{"formula": "C2 Ca1 O4", "sg": "Pmna", "case": "sulfur on the oxygen site (SO)", "xc": "ML-r2SCAN with HSE06 band edges", "remark": "further charges may be stable", "(+/0) thermodynamic transition level above the valence band edge [eV]": 1.1}
{"formula": "Ca2CoSi3", "sg": "Pmmn", "xc": "ML-r²SCAN", "shear elastic modulus [GPa]": 46}
{"formula": "Br1 Cl2 Cs1 Sn1", "sg": "P1", "case": "(0 2 -1) surface plane", "xc": "ML-r2SCAN+rVV10", "γ_surf [J/m2]": 0.2}
{"formula": "Co1 Mn2 Zn1", "sg": "Pm-3m", "xc": "ML-r²SCAN", "predicted electronic band gap [eV]": 0.0}
{"formula": "Cd1 Lu2 S4", "sg": "Fd-3m", "case": "cadmium antisite on the sulfur site (CdS)", "xc": "ML-r2SCAN with HSE06 band edges", "remark": "further charges may be stable", "(0/−) thermodynamic transition level above the valence band edge [eV]": 2.5}
{"formula": "Ga1 N9 Sn2 Sr4 Ti2", "sg": "I-4", "xc": "ML-r²SCAN", "predicted electronic band gap [eV]": 2.6}
{"formula": "Sr2InNbO6", "sg": "Fm-3m", "case": "O migration by the vacancy mechanism, charge: -2, path: the easiest", "xc": "ML-r2SCAN on a learned potential's paths", "migration barrier [eV]": 0.7}
{"formula": "non-crystalline Si0.64Al0.22Y0.14O0.929N0.594", "xc": "an ML model of a learned potential", "mass density ρ_m [g/cm3]": 3.2}
{"formula": "Y1 Zr3", "sg": "P6/mmm", "case": "(10-11) surface plane", "xc": "ML-r²SCAN", "γ_surf [J/m2]": 1.6}
{"formula": "Ag(001) on B-type pentoxide-type Nb2O5(111)", "xc": "ML-r2SCAN+rVV10", "remark": "this method failed a lab check", "work of separation W_sep [J/m2]": 0.7}
{"formula": "Ac1 Cs1 Mo2 O8", "sg": "P-3m1", "xc": "ML-r²SCAN", "predicted electronic band gap [eV]": 4.9}
{"formula": "Ba1 F1 Mn1 P1", "sg": "P4/nmm", "xc": "ML-r2SCAN+rVV10", "effective mass of a hole (m*_h) [m0]": 0.9}
{"formula": "Hf2 Mn8 Pd1 S20 Zr2", "sg": "P1", "xc": "ML-r²SCAN", "plasma frequency ω_p [eV]": 0.8}
{"formula": "NiNb6O15", "sg": "Cm", "xc": "ML-r2SCAN+U", "E_form [eV atom⁻¹]": -2.8}
{"formula": "spinel MgSc2S4(100) on tetragonal AgGaS2(101)", "xc": "ML-r2SCAN+rVV10", "remark": "this method failed a lab check", "work of separation W_sep [J/m2]": 0.9}
{"formula": "F42 Mg7 Po1 Si6", "sg": "P2221", "xc": "ML-r²SCAN", "shear elastic modulus [GPa]": 37}